Estimates for ideal, clean interfaces

Q: What does ML-r2SCAN+rVV10 give for tetragonal TaNi2(112) deposited on orthorhombic silicon diselenide (110) (remark: this method failed a lab check: work of separation)?
A: The ideal work of separation (W_sep) is 1.04 J/m^2.